Neural-network predictions for possibly hypothetical materials (not calculations)

When Hf2Os4SnGe (space group R-3m) is calculated with ML-r²SCAN, the static dielectric constant is 45.9.
We ran ML-r²SCAN and r²SCAN+rVV10 on UCs2O2Br4 (space group No. 12) and found that its static dielectric constant is 6.01.